Estimated by a model fitted to DFT

the Ta (110)/rhenium diboride-structured ReB₂ (112̄0) interface was studied in surrogate r2SCAN+rVV10 (remark: this method has passed no lab check, and failed one on pairs that react), where its W_sep equals 5.77 J m⁻².
a TaSi₂ (101̄0)/MgSe₂ (110) stack was studied in surrogate r2SCAN+rVV10 (remark: this method failed a lab check: work of separation), where its W_sep equals 2.07 J m⁻².